- Ag (001)/NbC (110) interface: ML-r²SCAN+rVV10 (remark: this method failed a lab check) work of separation 2.40 J/m²
- Pb(001) on Ta2B(101) (CuAl2 structure): ML-r²SCAN+rVV10 (remark: this method failed a lab check) work of separation 2.34 J/m²
- La(111) on MgCO3(10−14) (calcite structure): ML-r²SCAN+rVV10 (remark: this method failed a lab check) work of separation 0.88 J/m²
- W (110)/BaO-ended BaZrO3 (001) interface: ML-r²SCAN+rVV10 (remark: this method failed a lab check) work of separation 1.01 J/m²